Estimated by a model fitted to DFT

## beta-Ga2O3 in C2/m, P on O's site next to S on O's site
estimated HSE06 results
fixed-charge binding energy for P_O(+3) + S_O(+2) → P_O–S_O(+5): -0.13 eV

## 4H-SiC, substitutional P on the Si sublattice next to a Na interstitial
ML-HSE06 results
binding energy with pair and constituents neutral: 0.29 eV

## alpha-GaN, As_N-F_i complex
ML-estimated HSE06 results
binding energy (positive if they attract) (As_N(0) + F_i(+1) → As_N–F_i(+1)): 1.21 eV

## cubic InP in F-43m, 1NN complex of Sn substituting for In with the Sc_In substitutional defect
ML-HSE06 results
E_B (neutral): -0.01 eV

## bixbyite Y2O3, In on Y's site next to Si on O's site
ML-HSE06 results
energy lowering upon pairing, In_Y(0) + Si_O(+6) → In_Y–Si_O(+6): 0.88 eV

## ZB GaAs, Zn_Ga substitutional defect with substitutional Sc on the Ga site as its nearest neighbour
ML-estimated HSE06 results
binding energy (positive if they attract) (between neutral defects): 0.01 eV

## polar orthorhombic HfO2, W substituting for Hf next to Cr at an interstitial site
surrogate HSE06 results
stabilization energy of the pair in W_Hf(-2) + Cr_i(-1) → W_Hf–Cr_i(-3): 1.36 eV

## In0.5Ga0.5As, with In and Ga in alternate (001) planes (the real alloy is mostly random), complex of a vacancy on the gallium site and a lithium interstitial
ML-predicted HSE06 results
binding energy of the pair in charge state -1: 0.96 eV

## bixbyite In2O3, Sb_In-F_i pair
ML-estimated HSE06 results
energy gain upon Sb_In(+2) + F_i(-1) → Sb_In–F_i(+1): 0.84 eV

## wurtzite AlN, nearest-neighbour configuration of the La_Al substitutional defect and substitutional Zn on the Al site
ML-estimated HSE06 results
binding energy associated with La_Al(+1) + Zn_Al(0) → La_Al–Zn_Al(+1): 0.49 eV

## alpha-Al2O3 in R-3c, nearest-neighbour configuration of a single Cl atom replacing O and the Fe-on-Al substitution
ML-predicted HSE06 results
E_B (neutral): 4.89 eV

## C in Fd-3m, Ge on C's site next to interstitial O
estimated HSE06 results
association energy for Ge_C(0) + O_i(0) → Ge_C–O_i(0): 0.03 eV

## Si-I, complex of one Li atom in an interstitial position and Mn at an interstitial site at nearest-neighbour separation
ML-HSE06 results
charge-conserving binding energy for Li_i(+1) + Mn_i(0) + e⁻ → Li_i–Mn_i(0): 0.49 eV

## tetragonal SrTiO3, Fe_Sr substitution next to a vacant Ti site
ML-estimated HSE06 results
neutral complex dissociation energy: 0.54 eV

## bulk 2H-MoS2, vacant S site beside Sb at a Mo site
ML-predicted HSE06 results
pair binding energy at total charge -1: 0.39 eV

## InGaZnO4 in P2/m, complex of one Sr atom in place of a host Zn atom and Al at a site normally held by Zn at nearest-neighbour separation, an ordered alloy
surrogate HSE06 results
binding energy at E_F = the conduction band's bottom: 0.09 eV

## anatase (TiO2), substitutional As on the O sublattice next to a Ga_Ti substitution
surrogate HSE06 results
binding energy (positive if they attract) (between neutral defects): 2.49 eV

## monoclinic ZrO2 in P21/c, nearest-neighbour pair of an extra Li atom between lattice sites and a vacancy on the Zr sublattice
surrogate HSE06 results
charge-neutral pair binding energy: 5.22 eV

## zinc-blende GaP, nearest-neighbour pair of In on the Ga sublattice and a single In atom replacing Ga
ML-estimated HSE06 results
binding energy when E_F lies at mid-gap: 0 eV

## β-Si3N4, nearest-neighbor pair of tin at a silicon site and magnesium at a silicon site
ML-estimated HSE06 results
binding energy (attraction positive) for Mg_Si(-2) + Sn_Si(0) → Mg_Si–Sn_Si(-2): -0.11 eV

## α-quartz SiO2, substitutional Ga on the O site as a nearest neighbour of a single Cd atom replacing Si
ML-estimated HSE06 results
binding energy (positive if they attract) (between neutral defects): 6.68 eV

## Hf0.5Zr0.5O2 in hafnia's polar orthorhombic form, with Hf and Zr in alternate (001) planes, complex of Mg on the Hf site and O replacing a Zr atom
ML-HSE06 results
energy released by the reaction Mg_Hf(-2) + O_Zr(0) → Mg_Hf–O_Zr(-2): 0.58 eV

## bulk hexagonal BN, nearest-neighbour pair of substitutional Zr on the B site and S at a site normally held by N
ML-estimated HSE06 results
binding energy for S_N(0) + Zr_B(-1) → S_N–Zr_B(-1): 1.82 eV

## MgO in Fm-3m, interstitial Cr next to interstitial Ni
estimated HSE06 results
fixed-charge binding energy (q = +1): 0.5 eV

## rhombohedral perovskite LaAlO3, Cd_La substitutional defect in the first coordination shell of the C_Al substitutional defect
ML-estimated HSE06 results
binding energy of the complex formed via C_Al(+1) + Cd_La(-1) → C_Al–Cd_La(0): 0.56 eV

## hafnon, HfSiO4, Te replacing an O atom next to Zn at a Hf site
surrogate HSE06 results
binding energy for Te_O(0) + Zn_Hf(-2) → Te_O–Zn_Hf(-2): 1.12 eV

## zinc-blende SiGe in F-43m, B on Ge's site next to Mg on Ge's site, an ordered alloy
ML-predicted HSE06 results
pair binding energy for a Fermi level at the conduction band's bottom: -0.47 eV

## orthorhombic Si2N2O, complex of Ga at a Si site and a Cu atom at an interstitial site
ML-HSE06 results
complex binding energy with E_F at the valence band's top: 0.98 eV

## B4 ZnO, Y at a Zn site paired with a H_i interstitial
ML-predicted HSE06 results
binding energy (attraction positive) for Y_Zn(+1) + H_i(+1) → Y_Zn–H_i(+2): -0.4 eV

## bulk 2H-WSe2, Mn on the W sublattice adjacent to Cl on the Se sublattice
ML-predicted HSE06 results
binding energy of the complex formed via Cl_Se(+1) + Mn_W(-1) → Cl_Se–Mn_W(0): 0.92 eV

## ZnTe in F-43m, C on Zn's site next to Cl on Te's site
ML-HSE06 results
binding energy when E_F lies at the conduction band's bottom: 0.76 eV

## bixbyite Sc2O3, interstitial K atom in the first coordination shell of one Ni atom in place of a host Sc atom
ML-predicted HSE06 results
defect-pair binding energy for Ni_Sc(+1) + K_i(+1) → Ni_Sc–K_i(+2): 0.2 eV